{"compound": "HfZrZn5Sn3", "space_group": "P-3m1", "method": "ML-r2SCAN meta-GGA", "ρλ product along the least favorable axis [×10⁻¹⁶ Ω m²]": 29.3}
{"compound": "La2Pd4GaSn3", "space_group": "P-4m2", "method": "ML-r2SCAN meta-GGA", "ρλ product along the least favorable axis [×10⁻¹⁶ Ω m²]": 29.6}